Ga4Ge4IrPd9 (P4/mmm) was studied in ML-r²SCAN, where its interband ε2 (1.25 eV) equals 30.
Within ML-r²SCAN, NbCuNi4 (P4/mmm) is found to have an interband ε2 (1.25 eV) of 45.